Crystal  Space group  Functional  Result
Mg2RhPt  No. 8  ML-DFT-r2SCAN  plasma frequency ωp 5.11 eV
Sc4Ni2PtIr  R-3m  ML-DFT-r2SCAN  plasma frequency ωp 4.64 eV
ScNi3Ge2  No. 194  ML-DFT-r2SCAN  plasma frequency ωp 4.49 eV
Ni3In4  C2/m  ML-r2SCAN, from the Fermi surface  average Drude plasma frequency 5.20 eV
Ti2Pd2InAl  P-6m2  ML-DFT-r2SCAN  plasma frequency ωp 2.98 eV
V6PtSb  No. 200  ML-DFT-r2SCAN  plasma frequency ωp 1.98 eV
BaSr2Ag9  No. 67  ML-DFT-r2SCAN  plasma frequency ωp 3.78 eV
Zr2Ta28Co2Ir3Pd4  No. 65  ML-DFT-r2SCAN  plasma frequency ωp 2.99 eV
ZrGeSi  No. 63  ML-DFT-r2SCAN  plasma energy ħω_p (r2SCAN) 3.51 eV
SrHfTi2N4  No. 166  ML-r2SCAN, from the Fermi surface  average Drude plasma frequency 4.24 eV
MnTaRu  P4/nmm  ML-DFT-r2SCAN  plasma frequency ωp 3.10 eV
ZrAuAl  No. 187  ML-DFT-r2SCAN  plasma frequency ωp 3.22 eV
YPd4As  Cmmm  ML-DFT-r2SCAN  plasma frequency ωp 4.39 eV
Al2ScCaC  No. 123  ML-DFT-r2SCAN  plasma frequency ωp 3.84 eV
TbHg2  No. 191  ML-DFT-r2SCAN  plasma frequency ωp 5.44 eV
Co3Ga3Se4  No. 22  ML-DFT-r2SCAN  plasma frequency ωp 0.47 eV
Co7Ir3  No. 12  ML-DFT-r2SCAN  plasma frequency ωp 5.21 eV
Sr2Ni5Ge4  No. 12  ML-DFT-r2SCAN  plasma frequency ωp 3.23 eV
Ga2Co6Ni3Ge5Rh4  Amm2  ML-DFT-r2SCAN  plasma frequency ωp 2.48 eV
Mg16AuTl12  No. 8  ML-DFT-r2SCAN  plasma frequency ωp 4.00 eV
Co5Zn2GeAl2  No. 127  ML-DFT-r2SCAN  plasma frequency ωp 2.78 eV
La3Pt4Si4  No. 71  ML-DFT-r2SCAN  plasma frequency ωp 3.59 eV
Cu3NiTe4  I-42m  ML-r2SCAN+rVV10  plasma frequency ωp 4.09 eV
ordered Hf1.5Ti0.5Ga2N  No. 123  ML-DFT-r2SCAN  plasma frequency ωp 4.07 eV